Estimates, from a fitted model

ML-estimated refractive index
Zn$_{0.9}$Mg$_{0.1}$CO$_{3}$ = 1.78
CaSi2Rh2O8 = 2.06
Zn$_{0.86}$Pb$_{0.14}$Al$_{2}$O$_{4}$ = 1.83
Cl$_{0.01}$N$_{0.99}$H$_{4}$FO$_{4}$ = 1.45
Tl$_{2}$HgCr$_{2}$O$_{14}$Rb$_{12}$ = 1.84
SrTiSi3O9 = 1.73
Cd0.23Mn0.77S = 2.38
Tl$_{3}$HO$_{4}$ = 2.49
TmCsGeS4 = 2.18
Eu$_{0.1}$Ho$_{1.9}$O$_{3}$ = 1.92
AgTe₀.₀₃PdI₃O₈.₉₇ = 2.14
Hg$_{3}$Br$_{0.8}$Cl$_{3.2}$O = 2.01
Na$_{2}$Zn$_{2}$S$_{3}$O$_{12}$ = 1.60
KNaB$_{4}$O$_{7}$ = 1.52
SrClBr = 1.77
Eu0.83Ba0.17O = 2.04
Au$_{6}$WO$_{12}$ = 2.73
ZnCu3O4 = 2.52
K$_{2}$TlBr$_{5}$ = 1.92
Zn$_{0.986}$Te$_{0.7097}$S$_{0.0453}$Sb$_{0.259}$ = 3.02
Li$_{3}$FeC$_{6}$N$_{6}$ = 1.62
CuTeO₅Li₂ = 1.92
NaIO$_{2}$ = 1.80
DyNaO$_{8}$Si$_{3}$ = 1.61